Estimates, from a fitted model

# ML-estimated zero-frequency dielectric constant; ML-estimated formation enthalpy per atom [eV/at.]
PbTeMoO6 [P21212] 24.3 -1.57
RuSi2 [#14] 31.2 -0.50